Neural-network predictions for known or invented materials (not calculations)

With ML-r2SCAN, we obtain for Mg2SnF3 in P63/mmc a states at Fermi level with spin-orbit coupling of 0.12 per eV per atom. With ML-r2SCAN, we obtain for Cs3SbO4 in P2/c a refractive index of 1.8.